Surrogate-model predictions for known or invented materials

[ML-r2SCAN] Ni3Pt2Cu (C2/m, #12): electrical resistivity at 300 K = 6.8 μΩ cm
[ML-r2SCAN] TiCu on Si(001), with segregated B: interfacial energy per unit area (γ_int) = -0.21 J m-2
[ML-r2SCAN with HSE06 band edges] Ag2GeO3 (P212121), N on O's site (remark: further charges may be stable): (0/+) donor level above the valence band = 0.24 eV
[ML-r2SCAN] PtGe2 on F-terminated diamond(001): interfacial energy per unit area (γ_int) = -3.17 J m-2
[ML-r2SCAN] Eu(OH)2Cl (P21/m, #11): ΔH_f = -2.04 eV/atom
[ML-r2SCAN+rVV10] ReHAt6 (C2/m, #12): hole effective mass = 1.11 m₀
[ML-r2SCAN] FeCo2Se8 (C2/m): plasma frequency = 1.72 eV
[ML-PBEsol] SrHg2 (P6/mmm, #191): electrical resistivity at 300 K = 26.5 μΩ cm